A fitted model's guesses for possibly hypothetical materials (not calculations):

Calculations on K(110) deposited on Ca-terminated orthorhombic perovskite-structured CaSnO3(010) with ML-r²SCAN+rVV10 with HSE06 band edges yield an n-type barrier height of 0.1 eV. With ML-r²SCAN+rVV10 with HSE06 band edges, we obtain for Ti(0001) deposited on fluorite-structured CeO2(111) an n-type barrier height of 0.7 eV. Calculations on Tl(0001) deposited on HfO2(−111) (baddeleyite type) with ML-r²SCAN+rVV10 with HSE06 band edges yield an n-type barrier height of 1.4 eV. Calculations on Ru(0001) deposited on ilmenite-structured ZnTiO3(10−14) with ML-r²SCAN+rVV10 with HSE06 band edges yield an n-type barrier height of 1.5 eV. Calculations on Tl(0001) on SrSnO3(001) (orthorhombic perovskite structure) with ML-r²SCAN+rVV10 with HSE06 band edges yield an n-type barrier height of 0.3 eV. With ML-r²SCAN+rVV10 with HSE06 band edges, we obtain for Pt(111) deposited on γ-LiAlO2-structured LiAlO2(100) an n-type barrier height of 3.3 eV. Calculations on Ru(0001) deposited on pseudobrookite-structured Ta3N5(110) with ML-r²SCAN+rVV10 with HSE06 band edges yield an n-type barrier height of 0.6 eV. Calculations on Na(110) deposited on zinc blende-structured BP(110) with ML-r²SCAN+rVV10 with HSE06 band edges yield an n-type barrier height of 1.0 eV.